Machine-learning estimates, not calculations

Crystal; Method; Remark; Work of separation [J m⁻²]
orthorhombic ScSi(111)/hexagonal Er(10-10) junction; estimated r²SCAN+rVV10; -; 2.38
Pm-3m TmIn3(111) on P63/mmc Zr(0001); estimated r²SCAN+rVV10; -; 2.87
cubic MgO(100)/rhombohedral TeO₃(11-20) junction; estimated r²SCAN+rVV10; -; 1.16
I4/mmm TiGa3(112) on Fd-3m Ca2Ta2O7(100); estimated r²SCAN+rVV10; this method failed a lab check: work of separation; 1.18
P213 RhSi(110) on P63/mmc Ti(0001); estimated r²SCAN+rVV10; -; 4.23
cubic Ta(100)/cubic KBr(100) junction; estimated r²SCAN+rVV10; this method failed a lab check: work of separation; 0.47
Fm-3m Ag(111) on Pm-3m Sr3BiN(100); estimated r²SCAN+rVV10; this method failed a lab check: work of separation; 0.96
C2/c Cu6Sn5(100) on P21/m Nb2Se3(10-1); estimated r²SCAN+rVV10; -; 0.74
cubic TiN(100)/tetragonal CuBSe₂(110) junction; estimated r²SCAN+rVV10; this method failed a lab check: work of separation; 0.64
cubic ScAl₃(111)/tetragonal AcOCl(001) junction; estimated r²SCAN+rVV10; this method failed a lab check: work of separation; 0.33
tetragonal MoSi₂(110)/rhombohedral Sr₃P₂O₈(0001) junction; estimated r²SCAN+rVV10; this method failed a lab check: work of separation; 0.63
hexagonal ZrTe(10-10)/hexagonal Sc₅Si₃(10-10) junction; estimated r²SCAN+rVV10; -; 1.59
cubic Ag(111)/rhombohedral Sr₃V₂O₈(01-15) junction; estimated r²SCAN+rVV10; this method failed a lab check: work of separation; 0.73
tetragonal TiH₂(112)/hexagonal BaAg₅(10-10) junction; estimated r²SCAN+rVV10; -; 1.57
cubic Ac(111)/cubic ZrIr₃(110) junction; estimated r²SCAN+rVV10; -; 4.21
cubic YH₂(110)/hexagonal Dy(10-10) junction; estimated r²SCAN+rVV10; -; 1.85